These calculated values have been blurred a little, so none is exact.

We report the approximate HSE06 band offset VBM(AlAs) − VBM(GaAs) for the AlAs-on-GaAs(001) heterointerface as -0.45 eV.
Within approximate r2SCAN, the band offset VBM(Ge) − VBM(Si) for the interface of germanium grown on (111) silicon comes to 0.75 eV.
Within the approximate HSE06 approximation, the band offset VBM(In0.5Al0.5As) − VBM(InP) for the interface of In0.5Al0.5As on InP(001) takes the value 0.15 eV.
The band offset VBM(InAs) − VBM(GaSb) that approximate HSE06 assigns to the InAs-on-GaSb(001) heterointerface is about -0.49 eV.
Within the approximate HSE06 approximation, the band offset VBM(Al0.5Ga0.5As) − VBM(GaAs) for the interface of Al0.5Ga0.5As on GaAs(001) takes the value -0.1 eV.
Evaluating the band offset VBM(Si0.5Ge0.5) − VBM(Si) for the interface of Si0.5Ge0.5 on Si(001) (remark: the alloy is an ordered stand-in) with approximate r2SCAN gives about 0.43 eV.
Going by approximate HSE06, the band offset VBM(Al0.25Ga0.75N) − VBM(GaN) for the interface of Al0.25Ga0.75N on GaN(0001) should be -0.13 eV.
If approximate HSE06 is used for the interface of Si0.75Ge0.25 grown on (110) silicon (remark: the alloy is an ordered stand-in), the resulting band offset VBM(Si0.75Ge0.25) − VBM(Si) is 0.12 eV.
System: the AlAs-on-GaAs(001) heterointerface; functional: approximate r2SCAN; band offset VBM(AlAs) − VBM(GaAs): -0.43 eV.
[approximate HSE06] The band offset VBM(In0.5Al0.5As) − VBM(In0.5Ga0.5As) for the In0.5Al0.5As-on-In0.5Ga0.5As(001) heterointerface is -0.3 eV.
For the interface of Si0.5Ge0.5 grown on (111) silicon (remark: the alloy is an ordered stand-in), the band offset VBM(Si0.5Ge0.5) − VBM(Si) expected from approximate HSE06 is 0.45 eV.
Note on the interface of Si0.5Ge0.5 grown on (001) germanium (remark: the alloy is an ordered stand-in): band offset VBM(Si0.5Ge0.5) − VBM(Ge) with approximate HSE06 is about -0.22 eV.
Q: What is the approximate HSE06 band offset VBM(Ge) − VBM(Si) for the interface of Ge on Si(001)? A: 0.92 eV.
The approximate r2SCAN result for the band offset VBM(Ge) − VBM(Si0.25Ge0.75) of the interface of Ge on Si0.25Ge0.75(001) (remark: the alloy is an ordered stand-in) is 0.22 eV.
What does approximate r2SCAN give for the band offset VBM(In0.5Ga0.5As) − VBM(InP) of the In0.5Ga0.5As-on-InP(001) heterointerface? about 0.51 eV.
Estimated band offset VBM(Al0.25Ga0.75As) − VBM(GaAs) for the interface of Al0.25Ga0.75As on GaAs(001) (approximate r2SCAN): 0.0 eV.
Using approximate HSE06, we find that the band offset VBM(GaAs) − VBM(Ge) for the interface of GaAs grown on (001) germanium is -0.92 eV.
Using approximate r2SCAN, we find that the band offset VBM(Si0.5Ge0.5) − VBM(Si) for the interface of Si0.5Ge0.5 grown on (001) silicon (remark: the alloy is an ordered stand-in) is about 0.21 eV.
